Estimates from a network trained on simulations for possibly hypothetical materials.

We ran ML-r²SCAN on glassy Sc0.63Si0.37O0.86N0.55 (remark: a learned potential made the glass) and found that its formation energy is -2.58 eV/atom.
When amorphous As93Dy7 oxide is calculated with ML-r²SCAN (remark: a learned potential made the glass), the formation energy is -1.89 eV/atom.
When glassy Si0.87Al0.09Sr0.04O1.21N0.47 is calculated with ML-r²SCAN (remark: a learned potential made the glass), the formation energy is -2.33 eV/atom.
When amorphous Si61Sc39 oxynitride with 35% N is calculated with ML-r²SCAN (remark: a learned potential made the glass), the formation energy is -2.49 eV/atom.
When glassy Si22As62Se16 (at.%) is calculated with ML-r²SCAN+D3 (remark: a learned potential made the glass), the formation energy is -0.06 eV/atom.
When glassy As37Sb24Te27S12 (at.%) is calculated with ML-r²SCAN+D3 (remark: a learned potential made the glass), the formation energy is 0.04 eV/atom.
We ran ML-r²SCAN on glassy (SiO2)0.543(Y2O3)0.156(MgO)0.301 (remark: a learned potential made the glass) and found that its formation energy is -3.19 eV/atom.
We ran ML-r²SCAN on amorphous Si88Al12 oxynitride with 24% N (remark: a learned potential made the glass) and found that its formation energy is -2.39 eV/atom.
When amorphous Si97Ti2Al1 oxide is calculated with ML-r²SCAN (remark: a learned potential made the glass), the formation energy is -2.92 eV/atom.
When glassy Si0.89Ta0.11O1.27N0.52 is calculated with ML-r²SCAN (remark: a learned potential made the glass), the formation energy is -2.26 eV/atom.
When glassy Ge40Sb8Te52 (at.%) is calculated with ML-r²SCAN+D3 (remark: a learned potential made the glass), the formation energy is 0.05 eV/atom.
We ran ML-r²SCAN+D3 on glassy Si19Sb22Te59 (at.%) (remark: a learned potential made the glass) and found that its formation energy is 0.01 eV/atom.
When glassy Al0.54Si0.36Y0.1O1.33N0.23 is calculated with ML-r²SCAN (remark: a learned potential made the glass), the formation energy is -2.80 eV/atom.
We ran ML-r²SCAN+D3 on glassy Si4As18Te78 (at.%) (remark: a learned potential made the glass) and found that its formation energy is 0.12 eV/atom.
We ran ML-r²SCAN+D3 on amorphous Ga8Ge7Te43S42 (remark: a learned potential made the glass) and found that its formation energy is -0.14 eV/atom.
When glassy Sb6Te60Se34 (at.%) is calculated with ML-r²SCAN+D3 (remark: a learned potential made the glass), the formation energy is 0.07 eV/atom.